Surrogate-model predictions for known or invented materials

triclinic AgCa$_{6}$P$_{7}$Se$_{6}$S$_{16}$ (space group #2); ML-DFT-r2SCAN; electron effective mass 3 m_e
orthorhombic NbKrF$_{7}$ (space group #18); ML-r2SCAN+U+rVV10; electron effective mass 13 m_e